Machine-learning estimates, not calculations

1. baddeleyite-type HfO₂, cadmium-on-hafnium substitution complexed with a hafnium interstitial: surrogate hybrid DFT (HSE06) E_b (Cd_Hf′′ + Hfᵢ•••• → (Cd_Hf–Hfᵢ)••, energy cost of separating the pair) 2.96 eV